Predictions of a model fitted to DFT for materials that may not exist:

We ran ML-RPBE on the Sr2TiW3Se3S9(001) surface (P2_1/m) and found that its OOH adsorption energy (RPBE) is 3.92 eV.
When crystalline CaTi/a-ZrO2 is calculated with ML-r2SCAN meta-GGA (remark: a learned potential made the glass; this method failed a lab check), the gate electrode EWF is 3.51 eV.
We ran ML-r²SCAN+rVV10 with HSE06 band edges on a TaSe2 contact to ML arsenene (remark: this method failed a lab check) and found that its n-type Schottky barrier height is 1.68 eV.
When Hf4Ge3O (Pm-3m) is calculated with ML-DFT (PBEsol), the incompressibility is 150 GPa.
When the N_Se defect in SiSeS (P2_1/c) is calculated with ML-r²SCAN+rVV10 with HSE06 band edges (remark: further charges may be stable), the (0/-) thermodynamic transition level above the valence band edge is 1.01 eV.
When Ga4CO8 (C2/m) is calculated with ML-r2SCAN meta-GGA, the effective mass (holes) is 6.6 m_e.
We ran ML-r²SCAN on a learned potential's paths on tellurium diffusion via vacancies in Ti3TeC2 (P6_3/mmc) (path: the easiest) and found that its diffusion barrier is 1.69 eV.
We ran ML-r²SCAN+rVV10 on Al4Sb3As (I-42d) and found that its effective mass of electrons is 0.30 m_e.
We ran ML-r2SCAN meta-GGA on amorphous Nb0.52Bi0.48O2.02 (remark: a learned potential made the glass) and found that its static relative permittivity is 28.7.
When the (H3O)Br(01-15) surface (R3m) is calculated with ML-r²SCAN+rVV10, the surface energy per unit area is 0.19 J/m².
When spodiosite-type Ca2(AsO4)Cl (T/K = 300) is calculated with ML-r2SCAN meta-GGA, the isotopically pure lattice thermal conductivity is 2.35 W/m·K.
When NdCu2Pt3 (P6/mmm) is calculated with ML-r2SCAN meta-GGA, the incompressibility is 174 GPa.